formula, space group, functional, m_e* [mₑ]
CsYO2, R-3m, ML-r2SCAN, 0.52
C₁₆H₁₉OP, "P2₁, no. 4", ML-r2SCAN+rVV10, 6.0
InHS, "C2/m, no. 12", ML-r2SCAN+rVV10, 0.34
CaTe₂O₇, "P2₁2₁2₁, no. 19", ML-r2SCAN, 0.53